Surrogate-model predictions

Q: What does ML-HSE give for the Te<sub>C</sub>–Si<sub>C</sub> pair in cubic diamond (C) (remark: shallow levels aren't counted)?
A: The transition level above valence band (+2/+1) is 2.78 eV.

Task: estimate the estimated HSE result for the Y<sub>Hf</sub>–As<sub>O</sub> pair in monoclinic HfO<sub>2</sub> (No. 14) (remark: shallow levels aren't counted).
Answer: transition level above valence band (+6/+4) 1.09 eV

Task: estimate the ML-estimated HSE result for the vanadium interstitial adjacent to Sn substituting for La in hexagonal La<sub>2</sub>O<sub>3</sub> (No. 164) (remark: shallow levels aren't counted).
Answer: transition level above valence band (-1/-2) 4.43 eV

Task: estimate the ML-estimated HSE result for the Bi<sub>C</sub>–As<sub>C</sub> pair in 4H-SiC (No. 186) (remark: shallow levels aren't counted).
Answer: transition level above valence band (+2/0) 2.22 eV

Task: estimate the ML-predicted HSE result for the Sn<sub>Al</sub>–Fe<sub>Al</sub> pair in wurtzite AlN (No. 186) (remark: shallow levels aren't counted).
Answer: transition level above valence band (+1/0) 2.75 eV

Q: What does surrogate HSE give for the W<sub>Zr</sub>–Cl<sub>O</sub> pair in monoclinic ZrO<sub>2</sub> (remark: shallow levels aren't counted)?
A: The transition level above valence band (-2/-3) is 5.17 eV.

Task: estimate the surrogate HSE result for Ag on Si's site next to Se on Si's site in diamond cubic Si (Fd-3m) (remark: shallow levels aren't counted).
Answer: transition level above valence band (0/-1) 0.96 eV

Q: What does surrogate HSE give for the Ti<sub>Zn</sub>–Ag<sub>Zn</sub> pair in cubic ZnS (remark: shallow levels aren't counted)?
A: The transition level above valence band (+1/0) is 1.75 eV.